Surrogate-model predictions for real and hypothetical materials:

We ran ML-r2SCAN meta-GGA on an YZr/amorphous ZrO₂ stack, with 4.5 interfacial O atoms per nm² (remark: a learned potential made the glass) and found that its unrelaxed work of separation is 4.28 J/m². We ran ML-HSE06 hybrid DFT on Ca₂Hf₃O₈ (calcium hafnium oxide) in C2/m and found that its electronic permittivity is 3.42. When a (011̄2)-oriented surface of K₂Sc₂Se₃ (potassium scandium selenide) in R3̄m is calculated with ML-r²SCAN+rVV10, the work function is 2.48 eV. When the InₓGa₁₋ₓAs (x = 0.875)/In₀.₄₃₇₅Al₀.₅Ga₀.₀₆₂₅As₀.₆₈₇₅P₀.₃₁₂₅ heterojunction, pseudomorphic on GaSb(110) is calculated with ML-HSE06 with spin–orbit coupling (remark: this method failed a lab check), the hole barrier from the first layer into the second is 0.16 eV. When Pb₂(KO₃)Br in P1̄ is calculated with ML-r2SCAN meta-GGA, the static dielectric constant is 11.6. When a Li atom occupying a Mg lattice site in MgO (magnesium oxide) in Fm3̄m is calculated with ML-DD-RSH-CAM (remark: further charges may be stable), the transition level above valence band (0/-1) is 1.84 eV. We ran ML-r²SCAN+U on CaCo₄Te₃SO₁₅ in P1 and found that its mean electron effective mass is 0.75 m_e. We ran ML-r2SCAN meta-GGA on a (310)-oriented surface of SrRh₂O₄ (strontium rhodium oxide) in I4₁ and found that its surface energy is 1.38 J/m2. When Ca2MgPd4Zn in R-3m is calculated with ML-r2SCAN meta-GGA, the plasma frequency is 5.31 eV. When crystalline TaZrN2 on amorphous HfSiO4 is calculated with ML-r2SCAN meta-GGA (remark: a learned potential made the glass; this method failed a lab check), the effective work function is 4.60 eV. When Ag vacancy (V_Ag) diffusion in Ag₂MgSiSe₄ in Pmn2₁ (ion charge: 1, path: the easiest) is calculated with ML-r²SCAN on a learned potential's paths, the migration barrier is 0.47 eV. We ran ML-HSE06 hybrid DFT on C₄H₅ErN₂O₇Ru in P2₁/c (remark: 4f levels left out) and found that its predicted band gap is 4.34 eV. When a (111)-oriented surface of K₃HgF₅ (potassium mercury fluoride) in I4/mcm is calculated with ML-r2SCAN meta-GGA, the surface energy is 0.31 J/m2. When the InₓAl₁₋ₓP (x = 0.5)/In₀.₀₆₂₅Ga₀.₉₃₇₅As₀.₉₃₇₅P₀.₀₆₂₅ heterojunction, pseudomorphic on GaAs(001) is calculated with ML-HSE06 with spin–orbit coupling (remark: this method failed a lab check), the hole barrier from the first layer into the second is -0.76 eV. We ran ML-r²SCAN+rVV10 with HSE06 band edges on the interface between Fe(110) and BaWO₄(001) and found that its electron barrier is 1.76 eV. When the interchange of one Si atom and one Pt atom in PtSi (platinum silicide) in P2₁3 (charge: 0) is calculated with ML-r2SCAN meta-GGA, the energy to exchange two nearby atoms is 1.97 eV. We ran ML-r2SCAN meta-GGA on LiAl(SeO4)2 in C2/m (at 300 K) and found that its isotopically pure lattice thermal conductivity is 2.77 W/(m K). When the interface between Pd(111) and MoSi₂(101) is calculated with ML-r²SCAN+rVV10 (remark: this method failed a lab check), the work of separation is 4.34 J/m². When Rb₄Mg₃H₁₀ (rubidium magnesium hydride) in I4/mmm is calculated with ML-r2SCAN meta-GGA, the mean electron effective mass is 0.54 m_e. We ran ML-r2SCAN meta-GGA on the (102) surface of ZnGa2GeN4 in I-42m and found that its surface energy is 2.02 J/m2. We ran an ML model of a dielectric-dependent hybrid with spin–orbit coupling on the Ba₀.₅Sr₀.₅Sn₀.₂₅Ge₀.₇₅O₃/KNbO₃ heterojunction, pseudomorphic on K₀.₅Ag₀.₅NbO₃(001) (remark: this method failed a lab check) and found that its electron barrier from the first layer into the second is 0.75 eV. When a (101)-oriented surface of PdSnS₂ (palladium tin sulfide) in Pmn2₁ is calculated with ML-r2SCAN meta-GGA, the adsorption energy of CO by r2SCAN is -0.65 eV. When the Y-Ti-Ga compound YTiGa in P6̄2m is calculated with ML-r2SCAN meta-GGA, the phonon-limited resistivity at 300 K is 126 μΩ cm. We ran ML-r²SCAN with HSE06 band edges on a Zr atom occupying a Sc lattice site in Sc₂Si₂O₇ in Fd3̄m (remark: further charges may be stable) and found that its transition level above valence band (0/-1) is 5.14 eV.